Neural-network predictions for real and hypothetical materials:

Calculations on tetragonal magnesium boronitride (P4/mmm, no. 123) with ML-DFT-r2SCAN yield an elastic constant (C13) of 47 GPa.
With ML-r2SCAN+rVV10, we obtain for orthorhombic Ba$_2$FeBi$_4$Te$_3$Pd$_3$ (Amm2, no. 38) a width of hyperbolic range of 0.000 eV.
Calculations on orthorhombic P$_2$H$_7$C$_2$N$_4$ (Pbcn, no. 60) with ML-r2SCAN+rVV10 shifted to the HSE06 gap yield an onset of direct absorption at 10 per μm of 5.53 eV.
Calculations on triclinic ScV(Ti$_2$O$_7$)$_2$ (P1, no. 1) with ML-r2SCAN+U yield an elastic constant (C12) of 85 GPa.